Estimates, from a fitted model

Columns: ML-estimated fundamental band gap [electron volts]; ML-estimated mean atomic volume [Å³]; ML-estimated formation enthalpy [eV/atom]; ML-estimated bulk modulus [GPa]
Sc3S2NO, 2.40 15.76 -2.57 120
GaBiCl6, 3.47 28.9 -1.15 14
Na0.5K0.5Ag2PS4 (I-42m), 2.89 22.0 -0.57 46
WS0.2Se1.8, 1.66 20.0 -0.65 54
CuY2S4, 1.56 21.7 -1.81 76
Li2Ge0.98As0.02PbSe4, 1.64 23.6 -0.78 37
Tb5HO8, 4.69 13.33 -3.58 140
Cs2Te4VAg, 0.90 38.9 -0.69 14
BaYInS4, 2.87 25.6 -1.86 50
Zn2Ge, 0.71 17.98 -0.04 71
Y0.995Nd0.005PO4, 8.56 11.94 -3.42 140
Ba2SbAs0.94Se5F0.06, 1.35 30.1 -1.18 31
SrHgSn0.92Pb0.08S4, 2.56 25.8 -0.98 37
Ba2In0.2Co0.8TaO6, 2.28 13.43 -2.91 150
LaSiAgSe4, 2.45 25.2 -1.14 43
Ag2HgSn0.17Ge0.83S4, 1.74 22.9 -0.30 54